Task: estimate the ML-DFT (r2SCAN) result for orthorhombic CrNi₂Ga₂ intermetallic [Cmcm, No. 63].
Answer: intraband plasma frequency 3.0 eV